Neural-network predictions (not first-principles results)

Within ML-HSE, amorphous As28Ge14Se8S50 (remark: a learned potential made the glass) is found to have an estimated bandgap without tail states of 2.6 eV.

Hf5 Mo4 N5 V4 (P-3m1) was studied in ML-r²SCAN, where its E_f equals -1.1 eV/atom.

amorphous 31.6In2O3–36.8GeO2–22.4ZnO–9.2SnO2 (mol%) was studied in ML-r2SCAN+rVV10 (remark: a learned potential made the glass), where its E_form equals -1.7 eV/atom.

Within ML-r2SCAN+rVV10 with HSE06 band edges, the Fe(110)/HfS2 monolayer contact (remark: this method failed a lab check) is found to have a Schottky barrier height for electrons of 0.3 eV.

In1 Li1 Na2 P2 (Ibam) was studied in ML-r2SCAN+rVV10, where its direction-averaged coefficient of linear thermal expansion (CLTE) at 300 K equals 23 10⁻⁶/K.

Within ML-r2SCAN+rVV10, AgInSe2(101) grown on WO3(001) (remark: this method failed a lab check) is found to have a W_sep of 0.4 J m-2.

the (001) In3 Se6 Y1 surface (P2_1/m) was studied in ML-r²SCAN, where its surface energy per unit area equals 0.3 J m-2.

An arsenic-on-indium antisite (AsIn) in Al6 As11 Cs3 In4 (P-1) was studied in ML-DD-RSH-CAM (remark: further charges may be stable), where its acceptor ionization energy (0/-) equals 1.5 eV.